Machine-learning estimates, not calculations

ML-estimated r2SCAN+rVV10 run on hexagonal PdTe(10-10)/cubic NdB6(111) interface finished: work of separation = 0.82 J/m²
ML-estimated r2SCAN+rVV10 run on trigonal MgBe2N2(10-11)/cubic NiO(100) interface finished: work of separation = 1.85 J/m²
ML-estimated r2SCAN+rVV10 run on hexagonal WC(11-20)/orthorhombic RuB2(100) interface finished: work of separation = 4.07 J/m²
ML-estimated r2SCAN+rVV10 run on cubic Nb(110)/cubic YPt2(110) interface finished: work of separation = 3.98 J/m²